ML estimates

Calculations on Ti₂CCl₂/WSSe monolayer (S side down) with ML-r²SCAN+rVV10 with HSE06 band edges (remark: this method failed a lab check) yield an electron barrier of 0.72 eV. With an ML model of a dielectric-dependent hybrid with spin–orbit coupling, we obtain for the PbTiO₃–Ba₀.₅Pb₀.₅TiO₃ heterointerface grown on KNbO₃(001) (remark: this method failed a lab check) a hole barrier from the first layer into the second of 0.25 eV. Calculations on the MoN (101̄0)/SiO₂ (001) [I4̄2d] interface with ML-r²SCAN+rVV10 with HSE06 band edges (remark: this method failed a lab check) yield an electron barrier of 3.19 eV. With ML-DFT-r2SCAN, we obtain for lanthanum palladium oxide (LaPd₂O₄) [I4₁/a, no. 88] a mean linear thermal expansion at 300 K of 7.5 ppm/K. Calculations on a-Se-Ge-Si (30 at.% Ge and 19 at.% Si, balance Se) with an ML model of a learned potential yield a density of 3.93 g/cm³. With ML-DFT-HSE06, we obtain for BaCaSn2S6 [C2/m] an estimated band gap of 2.50 eV. With ML-r²SCAN+rVV10, we obtain for F-43m GaP(110) on P63mc AlN(10-10), fit 2 (remark: this method failed a lab check) a work of separation of 1.38 J/m². With ML-DFT-r2SCAN, we obtain for a (011) slab of intermetallic TaV₅ [P1̄, no. 2] a work function of 3.87 eV. With ML-r²SCAN+U, we obtain for strontium magnesium oxide (Sr₃MgO₄) [Pmmm, no. 47] an estimated band gap of 3.36 eV. With ML-DFT-r2SCAN, we obtain for a dilute solid solution of potassium in Co [P6₃/mmc, no. 194] a heat of solution from its element of 5.37 eV. Calculations on amorphous zirconium niobium germanium tellurium oxide (Zr₀.₇₅Nb₀.₁₉Ge₀.₀₄Te₀.₀₂O₂.₀₉₅) with ML-r²SCAN+rVV10 (remark: a learned potential made the glass) yield a Young's modulus of 123 GPa. With ML-DFT-r2SCAN, we obtain for a (110) slab of calcium manganese oxide (Ca₂Mn₃O₈) [P4₃32, no. 212] an ionization potential of 5.45 eV.